This document contains no calculations or measurements, only machine-learned estimates of what each named method would give. Some random noise has been added.

The ML-estimated hybrid DFT (HSE06) prediction for the binding energy (positive if they attract) (between neutral defects) of Ba on Si's site next to interstitial O in diamond cubic Si (Fd-3m) is 1.6 eV.
In the case of a vacancy with one In and three N on neighbouring lattice sites in elemental silicon-I, the total binding energy (fully separated minus clustered, neutral charge states throughout) from ML-estimated hybrid DFT (HSE06) is about 8.3 eV.
For Mn on Ge's site next to Sb on Si's site in zinc-blende SiGe (F-43m, an ordered alloy), ML-estimated hybrid DFT (HSE06) gives the E_b (energy released on pairing) for neutral defects as 1.6 eV.
The ML-estimated hybrid DFT (HSE06) prediction for the binding energy of the complex for neutral pair from neutral constituents (energy released on pairing) of a pair made of Mo on a lattice site and a Ni interstitial in diamond-cubic germanium is 1.35 eV.
Next is Mo at an interstitial site added to a cluster of one P substituted next to a vacancy in diamond cubic silicon (#227), where ML-estimated hybrid DFT (HSE06) puts the attachment energy (one extra neutral interstitial joining a neutral cluster, positive if bound) at 3.3 eV.
Within ML-estimated hybrid DFT (HSE06), the binding energy of the added interstitial for an extra Cr atom between lattice sites attached to a single Te3V defect in diamond-cubic Ge (Fd3̄m, #227) (remark: all defects neutral) comes to 1.10 eV.
Estimated binding energy (positive if they attract) (between neutral defects) for Mg on Ge's site next to interstitial Ni in diamond-cubic Ge (Fd-3m) (ML-estimated hybrid DFT (HSE06)): 1.8 eV.
According to ML-estimated hybrid DFT (HSE06), the Eb (energy released on pairing) for neutral defects for the H_i-W_i associate in diamond-cubic Ge equals about 1.9 eV.
For a nearest-neighbor Ta$_{\mathrm{Ge}}$–Mg$_{\mathrm{Ge}}$ pair in zinc-blende SiGe (an ordered alloy), we find the ML-estimated hybrid DFT (HSE06) E$_{bind}$ (positive means attraction) for neutral pair from neutral constituents to be 1.35 eV.
What does ML-estimated hybrid DFT (HSE06) give for the binding energy for neutral pair from neutral constituents (positive if bound) of a H–Te defect pair (H_Si–Te_Si) in diamond cubic elemental silicon? about 2.9 eV.
The ML-estimated hybrid DFT (HSE06) data give the trapping energy (energy released when the neutral cluster binds one more neutral interstitial) for Cr at an interstitial site bound to the vacancy-dopant cluster Zn2V in diamond cubic silicon (Fd-3m) as 2.23 eV.
